Approximate values: calculated results with some random noise added.

Density functional theory with approximate HSE06 puts the 3D migration barrier for Co diffusing interstitially in fluorite-type CaF₂ (+2 charge state, unpaired electrons: 3) (remark: By the program's test, r2SCAN's top is a crossing of two electronic states, and not a smooth saddle) at about 2.2 eV.
With exchange and correlation described by approximate r2SCAN, the 2D migration barrier in the (0 0 1) plane for Pd diffusing interstitially in corundum Al₂O₃ (neutral) is about 1.77 eV.
For reference, the approximate r2SCAN 2D migration barrier in the (0 0 1) plane for Ar diffusing interstitially in wurtzite AlN (neutral) (remark: r2SCAN's barrier changed by +0.46 eV from the smaller supercell to the larger, so it may not be converged in the cell's size) is about 1.22 eV.
For a system consisting of Cl migration by the interstitial mechanism in GaN (P63mc, wurtzite, charge -1), the approximate HSE06 2D migration barrier in the (0 0 1) plane is about 1.2 eV.
We consider migration of the F_{O}–V_{O} pair in rhombohedral LaAlO₃ (+3 charge state) (remark: The guest and the vacancy have formal charges of one sign, so they may repel, and be kept together only by the definition), for which the approximate HSE06 3D migration barrier is about 0.75 eV.
If you need the migration barrier height along [0 1 0] for Br diffusing interstitially in orthorhombic YF₃ (+1 charge state), approximate HSE06 gives about 1.51 eV.
Next is migration of the Al_{Ga}–V_{Ga} pair in zinc-blende GaP (-3 charge state), where approximate r2SCAN puts the 3D migration barrier at 2.2 eV.
For migration of the Cl_{O}–V_{O} pair in rutile SnO₂ (+1 charge state) (remark: The lowest form has the vacancy as far from the guest as the definition allows, so they may repel, and be kept together only by the definition), the migration barrier height along [0 0 1] at the approximate HSE06 level of theory is about 3.48 eV.
Q: What is the approximate r2SCAN 3D migration barrier for Al migration by the vacancy mechanism in Ru (P63/mmc, hcp, on Ru's site, paired with a vacancy of Ru)? A: about 2.0 eV.
The predicted 3D migration barrier for migration of the Sc_{Sn}–V_{Sn} pair in rutile SnO₂ (-5 charge state) (remark: r2SCAN's barrier changed by -0.33 eV from the smaller supercell to the larger, so it may not be converged in the cell's size; The guest and the vacancy have formal charges of one sign, so they may repel, and be kept together only by the definition), using approximate r2SCAN, is 2.0 eV.
What does approximate HSE06 give for the 3D migration barrier of migration of the Ti_{Zn}–V_{Zn} pair in zinc-blende ZnTe (neutral)? about 1.22 eV.
Checked the approximate HSE06 2D migration barrier in the (0 0 1) plane for Zn diffusing interstitially in hexagonal BN (+2 charge state) and got about 0.06 eV.
Approximate r2SCAN predicts the 2D migration barrier in the (0 0 1) plane for Ru diffusing interstitially in hexagonal BN (+2 charge state) to be about 2.9 eV.
The 3D migration barrier obtained with approximate r2SCAN for F diffusing interstitially in diamond-cubic C (+1 charge state) (remark: The program warned of excitonic_instability at the lowest form or on the highest hop, so an electronic state may not be the lowest; At the highest saddle the closed shell isn't the lowest electronic state; If the spin changes on the way, to 2 unpaired electrons, the barrier in HSE06 could be as low as 4.49 eV) is about 4.57 eV.
Approximate r2SCAN puts the 3D migration barrier for Fe diffusing interstitially in diamond-cubic Ge (neutral, unpaired electrons: 2) (remark: The search reached its limit of time before it had tried every likely hop, so a lower path is likelier than usual; By the program's test, r2SCAN's top is a crossing of two electronic states, and not a smooth saddle) at 0.23 eV.
Note that the approximate HSE06 migration barrier height along [0 0 1] for Pd diffusing interstitially in zircon-type ZrSiO₄ (+2 charge state) is 0.99 eV.
Estimated 2D migration barrier in the (0 0 1) plane for Ni migration by the interstitial mechanism in AlN (P63mc, wurtzite, charge +2, unpaired electrons: 2) (approximate r2SCAN): 1.9 eV.
What does approximate HSE06 give for the 2D migration barrier in the (0 0 1) plane of C migration by the interstitial mechanism in SnO (P4/nmm, tetragonal, charge -2) (remark: In r2SCAN a form with the displaced host atom further from the guest, or the host further rearranged, lies up to 0.8 eV below the lowest compact form)? 1.21 eV.
